Y3Ge5 contact on ZnTe(001) / ML-r²SCAN with HSE06 band edges (remark: this method failed a lab check) / hole barrier: 1.11 eV
monoclinic Zn4TeSe2S (#8), at a temperature of 300 K / ML-r²SCAN+rVV10 / lattice thermal conductivity: 10.8 W/(m K)
tetragonal Mo4CuSi (#97) / ML-r2SCAN / Poisson ratio: 0.297
rhombohedral ZrLa4Y2 (#166) / ML-r2SCAN / elastic constant (C13): 14 GPa